formula, space group, method, resistivity times mean free path [×10⁻¹⁶ Ω m²]
lutetium copper silicide LuCu5Si3, Cmcm, ML-r2SCAN, 16.5
Ca-Pr compound CaPr2, P63/mmc, ML-r2SCAN, 29.1
manganese lead phosphide Mn5PbP2, P-62m, ML-r2SCAN, 24.9
protactinium technetium sulfide PaTcS3, Pnma, ML-r2SCAN, 65